Approximate values from a learned model for possibly hypothetical materials

| compound | space group | functional | hydrostatic bulk modulus [GPa] |
|---|---|---|---|
| ZnMgSrO$_3$ | Cmcm | ML-r²SCAN | 110 |